1. tetragonal Ba6BiS2Br3 (space group I4mm, tetragonal): ML-r²SCAN+rVV10 E_form -2.0 eV atom⁻¹
2. monoclinic KBeAmF6 (space group P2_1/m, monoclinic), F self-interstitial: ML-HSE (remark: further charges may be stable) E(0/+1) - E_VBM 0.4 eV